Estimated by a model fitted to DFT

Pm-3m HfRu (100)/P-4m2 InGaP2 (100) [zincblende (110)] interface | surrogate r²SCAN+rVV10 (remark: this method failed a lab check: work of separation) | work of separation: 3.6 J/m²
P-6m2 WC (11-20)/P3221 SiO2 (10-11) interface | surrogate r²SCAN+rVV10 (remark: this method failed a lab check: work of separation) | work of separation: 2.7 J/m²
Pm-3m SrHg (111)/C2/m CoGe (100) interface | surrogate r²SCAN+rVV10 | work of separation: 1.9 J/m²
Fm-3m Yb (110)/I-4 Ni3P (110) interface | surrogate r²SCAN+rVV10 | work of separation: 2.4 J/m²